Rough figures, taken from calculations and perturbed at random

indium gallium zinc oxide (InGaZnO4) [P2/m], complex formed by a Zn vacancy defect and substitutional Al on the Zn site, an ordered alloy / approximate HSE06 / E_bind (Fermi level at the conduction band minimum, energy cost of separating the pair): 1.12 eV
monoclinic HfO2, complex formed by substitutional Ca on the Hf site and substitutional C on the O site / approximate HSE06 / E_bind (C_O^•••• + Ca_Hf′′ ⇌ (C_O–Ca_Hf)^••, energy cost of separating the pair): 2.73 eV
hexagonal La2O3 [P-3m1], interstitial O next to interstitial O / approximate HSE06 / E_bind (neutral defects, energy cost of separating the pair): -0.8 eV
monoclinic ZrO2 [P21/c], Al on Zr's site next to Ta on Zr's site / approximate HSE06 / E_bind (Al_Zr′ + Ta_Zr^• ⇌ (Al_Zr–Ta_Zr)^×, energy cost of separating the pair): 0.84 eV
HfZrO4 [Pc], Mg on Hf's site next to Mg on Hf's site, an ordered alloy / approximate HSE06 (remark: the host may rearrange around Mg_Hf–Mg_Hf(0); the host may rearrange around Mg_Hf–Mg_Hf(-2)) / (0/2-) level relative to the valence band maximum: 1.82 eV
gallium phosphide (GaP), complex formed by substitutional Zn on the Ga site and substitutional S on the P site / approximate HSE06 / E_bind (Fermi level in the middle of the gap, energy cost of separating the pair): 0.75 eV
zircon-type HfSiO4, Br_i migration, -1 charge state / approximate r2SCAN (remark: In r2SCAN a form with the displaced host atom further from the guest, or the host further rearranged, lies up to 1.1 eV below the lowest compact form) / migration barrier height along [0 0 1]: 0.14 eV
bixbyite Sc2O3, Sn_i migration, +4 charge state / approximate HSE06 / ΔEm for 3D migration: 2.98 eV
beta-Ga2O3 [C2/m], Be on Ga's site next to C on O's site / approximate HSE06 (remark: the host may rearrange around C_O(+2)) / E_bind (Be_Ga′ + C_O^•• ⇌ (Be_Ga–C_O)^•, energy cost of separating the pair): 0.89 eV
gallium nitride (GaN), complex formed by substitutional Mg on the Ga site and substitutional Fe on the Ga site / approximate HSE06 / E_bind (Fermi level at the conduction band minimum, energy cost of separating the pair): -0.52 eV
magnesium oxide (MgO), Br_i migration, +1 charge state / approximate HSE06 (remark: The lowest form's or the saddle's largest moves, in the smaller cell and then in HSE06, add up to over 0.8 Å, so HSE06's value is less sure) / ΔEm for 3D migration: 2.46 eV
tetragonal rutile SnO2, complex formed by substitutional N on the O site and substitutional N on the O site / approximate HSE06 / E_bind (N_O′ + N_O^× ⇌ (N_O–N_O)′, energy cost of separating the pair): 0.05 eV